Properties predicted by machine learning for real and hypothetical materials (not first-principles results)

1. In0.1875Al0.8125P/GaAs0.8125P0.1875 on GaAs(001): ML-HSE06 + spin-orbit coupling (remark: this method failed a lab check) band offset VBM(first layer) − VBM(second layer) -0.80 eV
2. La2PdGa10 [I4/mmm], Ga migration by the vacancy mechanism, path: the easiest: ML-r2SCAN on a learned potential's paths migration barrier E_m 0.33 eV
3. Rb5Co2O5 [R-3]: ML-r2SCAN+U estimated E_g 2.06 eV
4. 26.6Al2O3-48.1SiO2-17.7MgO-7.6SrO glass (mol%): ML-hybrid DFT (HSE06) (remark: a learned potential made the glass) estimated E_g including tail states 5.41 eV
5. Na2YAcS4 [P2/m]: ML-hybrid DFT (HSE06) estimated E_g 3.29 eV
6. NaCaInF6·H2O [P21/c]: ML-DFT (r2SCAN) estimated E_g 5.78 eV
7. tetragonal Ga4Pd2Au [I4/mmm], Ga diffusion via vacancies, path: the easiest: ML-r2SCAN on a learned potential's paths migration barrier E_m 0.48 eV
8. P63mc ZnS(0001)B [4H polytype] on I-42d CuAlS2(101): ML-r2SCAN+rVV10 with HSE06 band edges band offset VBM(film) − VBM(substrate) -0.88 eV
9. monoclinic Tl2CaTeOF6 [P21/c]: ML-hybrid DFT (HSE06) estimated E_g 5.16 eV
10. La6Hf2GeSe4S2N6 [Cm]: ML-hybrid DFT (HSE06) estimated E_g 2.18 eV
11. In0.8125Al0.1875As/Al0.3125Ga0.6875Sb heterostructure (substrate: InAs(001)): ML-HSE06 + spin-orbit coupling (remark: this method failed a lab check) band offset VBM(first layer) − VBM(second layer) -0.55 eV
12. trigonal SnAlSrH(11-20) slab [P3m1]: ML-r2SCAN+rVV10 ionisation energy 4.17 eV